Compound	Method	Remark	Band offset CBM(second layer) − CBM(first layer) [eV]
K0.5Na0.5Ta0.75Sb0.25O3/LaAl0.75Y0.25O3 on NdGaO3(001)	an ML model of a dielectric-dependent hybrid+SOC	this method failed a lab check	2.2
β-Al1.25In0.5Ga0.25O3/β-Al1.25In0.75O3 on β-Al0.75Ga1.25O3(−201)	an ML model of a dielectric-dependent hybrid+SOC	this method failed a lab check	0.0
β-(Al0.625Ga0.375)2O3/β-Ga2O3 heterojunction on a (010) β-Al0.25Ga1.75O3 substrate	an ML model of a dielectric-dependent hybrid+SOC	this method failed a lab check	-1.3
Sr0.5Pb0.5TiO3/BiInO3 heterojunction on a (001) LaAlO3 substrate	an ML model of a dielectric-dependent hybrid+SOC	this method failed a lab check	0.9